trigonal GaSiCN (P3m1, no. 156) by ML-G0W0 with spin-orbit coupling → estimated band-gap energy 4.36 eV
GaSn6P (R3m) by ML-HSE06 → estimated band-gap energy 0.09 eV
rhombohedral CsK2TlCl4 (R-3m, no. 166) by ML-HSE06 → estimated band-gap energy 4.98 eV
tetragonal TmAlSe2 (I4/mcm, no. 140) by ML-HSE06 (remark: 4f levels left out) → estimated band-gap energy 0.00 eV
monoclinic K8Ba8Sb8TeS31 (Pm, no. 6) by ML-HSEsol → estimated band-gap energy 2.65 eV
monoclinic Sb2O3(SeO4)2 (C2/c, no. 15) by ML-DD-r2SCANH with spin-orbit coupling → estimated band-gap energy 5.51 eV
triclinic Cd4Hf3SnO12 (P-1, no. 2) by ML-HSE06 → estimated band-gap energy 3.77 eV
orthorhombic Zn2Sn2O7 (Imma, no. 74) by ML-HSE06 → estimated band-gap energy 1.66 eV
orthorhombic HgGaAsBr2 (Fddd, no. 70) by ML-HSE06 → estimated band-gap energy 2.30 eV
triclinic K3Li3Mn3Te2Se4 (P-1, no. 2) by ML-HSE06 → estimated band-gap energy 2.92 eV
monoclinic MgAl4S7 (Cc, no. 9) by ML-DD-RSH-CAM → estimated band-gap energy 5.02 eV
monoclinic HoGaBr6 (P21/c, no. 14) by ML-HSE06 (remark: 4f levels left out) → estimated band-gap energy 4.46 eV
tetragonal HfNi4As4 (I4/mmm, no. 139) by ML-HSE06 → estimated band-gap energy 0.00 eV
monoclinic NH4V(HPTe3)2 (C2/c, no. 15) by ML-HSE06 → estimated band-gap energy 0.71 eV
monoclinic CsAl2Ti2F15 (C2, no. 5) by ML-HSE06 → estimated band-gap energy 6.60 eV
monoclinic Cd3UTe2Br6 (C2/m, no. 12) by ML-HSE06 → estimated band-gap energy 2.25 eV
Na2BaCeF8 (I-4m2) by ML-HSE06+D3 → estimated band-gap energy 4.76 eV
triclinic CsAlP2S7 (P-1, no. 2) by ML-DD-r2SCANH with spin-orbit coupling → estimated band-gap energy 4.52 eV
orthorhombic AgLiPt(PO4)F (Pnma, no. 62) by ML-HSE06 → estimated band-gap energy 2.91 eV
tetragonal RbSnGeSbTe (P42, no. 77) by ML-HSE06 → estimated band-gap energy 1.17 eV
orthorhombic CaSbO2Cl (Cmcm, no. 63) by ML-HSE06 → estimated band-gap energy 4.18 eV
rhombohedral SrGe2O (R3m, no. 160) by ML-HSE06 → estimated band-gap energy 1.06 eV
Al2WN4 (Fd-3m) by ML-HSE06 → estimated band-gap energy 3.23 eV
LiTcO4 (P-1) by ML-HSE06 → estimated band-gap energy 4.81 eV